formula & space group & functional & remark & result \\
\hline
(100) YbYV2O8 surface & I-4m2, #119 & ML-RPBE & - & DFT-RPBE adsorption energy E_ads of N 2.73 eV \\
NbPt2/InAlP2(001) Schottky contact & - & ML-r2SCAN with HSE06 band edges & this method failed a lab check & n-type barrier height 1.10 eV \\